The (021) surface of UO2(OH)2 (Cmce) (from the bulk band edges) was studied in ML-HSE, where its ionization potential equals 8.2 eV.
Within ML-r²SCAN, a (100)-oriented surface of In$_{2}$NbO$_{5}$ (P2$_{1}$/c, no. 14) (from the bulk band edges) is found to have an ionization potential of 5.6 eV.
Within ML-r²SCAN, Hf2GeO2 (Cmcm) is found to have a predicted bandgap of 0.0 eV.
A neutral F vacancy in Cs2TiF6 (P63mc) (F-rich) was studied in ML-r²SCAN, where its defect formation energy equals 5.4 eV.
Bromine substituting for oxygen in Cs$_{2}$SrP$_{4}$O$_{12}$ (I-4, no. 82) (in the growth that favours it most) was studied in ML-r²SCAN with HSE06 band edges (remark: further charges may be stable), where its midgap formation energy equals 1.8 eV.
amorphous Si$_{0.59}$P$_{0.41}$O$_{0.418}$N$_{1.191}$ was studied in ML-r²SCAN (remark: a learned potential made the glass), where its static dielectric constant ε$_{0}$ equals 8.
NaSbO3/K0.5Na0.5SbO3 on SrTiO3(001) was studied in an ML model of a dielectric-dependent hybrid + spin-orbit coupling (remark: this method failed a lab check), where its band offset VBM(NaSbO$_{3}$) − VBM(K$_{0.5}$Na$_{0.5}$SbO$_{3}$) equals -0.2 eV.
CsLaTe$_{2}$ (R-3m, no. 166) was studied in ML-r²SCAN+rVV10, quasi-harmonic to first order, where its r2SCAN-calculated average linear thermal expansivity at room temperature equals 15 ×10⁻⁶ K⁻¹.
Within ML-r²SCAN+U and PBEsol+U, Sr$_{6}$Co$_{3}$InO$_{12}$ (C2, no. 5) is found to have a static relative permittivity of 18.
Ti$_{9}$Fe$_{3}$Ni$_{9}$Ru$_{7}$ (I4mm, no. 107) was studied in ML-r²SCAN, where its E$_{form}$ equals -0.5 eV per atom.
Within ML-r²SCAN+rVV10, Pnnm RuSb2(010) on R-3m NaInS2(10-14) (remark: this method failed a lab check) is found to have a W$_{sep}$ of 0.4 J m-2.
Within ML-HSE, C$_{6}$H$_{5}$NO$_{4}$ (P2$_{1}$/c, no. 14) is found to have a predicted bandgap of 3.8 eV.
Within ML-r²SCAN+U, Li$_{6}$U$_{3}$ZnCrF$_{24}$ (P-1, no. 2) (remark: without LO-TO splitting) is found to have a highest phonon wavenumber at q = 0 (without LO–TO splitting) of 594 1/cm.
Within ML-r²SCAN+rVV10, the B-terminated aluminium diboride-structured magnesium diboride (10−14)/scandium (0001) interface (remark: this method failed a lab check) is found to have a W$_{sep}$ of 3.3 J m-2.
A neutral O vacancy in Li2Cr2O7 (C2/m) (O-rich) was studied in ML-HSE, where its defect formation energy equals 1.7 eV.
Within ML-r²SCAN, WNi$_{3}$Ga$_{2}$ (P4/mmm, no. 123) is found to have a predicted bandgap of 0.0 eV.
KNb$_{2}$NS$_{2}$ (P-3m1, no. 164) was studied in ML-r²SCAN, where its incompressibility equals 113 GPa.
amorphous SiO2/HfO2 with an oxide layer of 75% Tb and 25% Be was studied in ML-r²SCAN (remark: a learned potential made the glass; this method failed a lab check; the HfO2 is largely crystalline), where its change in threshold voltage equals -0.33 V.
1L-WSe$_{2}$ contacted by ruthenium (0001) was studied in ML-r²SCAN+rVV10 with HSE06 band edges (remark: this method failed a lab check), where its Schottky barrier to the conduction band equals 0.8 eV.
Within ML-r²SCAN, quasi-harmonic to first order, Zr$_{3}$NbBrN$_{3}$ (R-3m, no. 166) is found to have a r2SCAN-calculated average linear thermal expansivity at room temperature of 9 ×10⁻⁶ K⁻¹.
Ba$_{2}$Mg$_{3}$Al$_{5}$Pd$_{10}$ (Fm-3m, no. 225) was studied in ML-r²SCAN (remark: without LO-TO splitting), where its highest phonon wavenumber at q = 0 (without LO–TO splitting) equals 317 1/cm.
Within ML-HSE, H on O's site in Mg6HfO8 (Fm-3m) (remark: further charges may be stable) is found to have an E(+/0) - E$_{VBM}$ of 5.0 eV.
CoAu3Si2 (P-4m2) was studied in ML-r²SCAN, where its rigidity modulus equals 30 GPa.
Cr$_{4}$Ni$_{2}$TeIr$_{3}$Se$_{12}$ (P2$_{1}$/m, no. 11) was studied in ML-r²SCAN+rVV10, where its plasma energy equals 1.2 eV.
Potassium substituting for barium in BaGaSnH (P3m1, no. 156) was studied in ML-HSE (remark: further charges may be stable), where its E(0/−) - E$_{VBM}$ equals 0.0 eV.
Within ML-r²SCAN+rVV10, the (001) surface of SnRh2ZnTe2 (P21) is found to have an E$_{surf}$ of 1.0 J m-2.
A (102)-oriented surface of Ba$_{2}$LaCl$_{7}$ (P2$_{1}$/c, no. 14) (from the bulk band edges) was studied in ML-HSE, where its ionization potential equals 8.2 eV.
BaMgTa$_{4}$B$_{12}$ (Cmc2$_{1}$, no. 36) was studied in ML-r²SCAN, quasi-harmonic to first order, where its r2SCAN-calculated average linear thermal expansivity at room temperature equals 5 ×10⁻⁶ K⁻¹.
Within ML-r²SCAN, AlTa on amorphous HfO2 (remark: a learned potential made the glass; this method failed a lab check) is found to have a WF_eff of 3.6 eV.
amorphous (In$_{2}$O$_{3}$)$_{0.295}$(SnO$_{2}$)$_{0.485}$(P$_{2}$O$_{5}$)$_{0.22}$ was studied in ML-r²SCAN with HSE06's shift (remark: a learned potential made the glass; this method failed a lab check), where its predicted Tauc-plot optical bandgap equals 3.2 eV.
Within ML-r²SCAN, a (0001)-oriented surface of La$_{3}$BiO$_{6}$ (R-3, no. 148) is found to have an ionization potential of 3.7 eV.
1L-MoTe$_{2}$ contacted by Ti$_{2}$CCl$_{2}$ was studied in ML-r²SCAN+rVV10 with HSE06 band edges (remark: this method failed a lab check), where its Schottky barrier to the conduction band equals 1.0 eV.